Machine-learning estimates, not calculations

ML-estimated DFT-HSE06 run on 4H-SiC [P63mc], Zn on C's site next to interstitial F (remark: shallow levels aren't counted) finished: (2-/3-) thermodynamic transition level above the valence band edge = 2.55 eV
estimated DFT-HSE06 run on monoclinic HfO2 [P21/c], Sn on Hf's site next to interstitial Mn (remark: shallow levels aren't counted) finished: (+/0) thermodynamic transition level above the valence band edge = 3.42 eV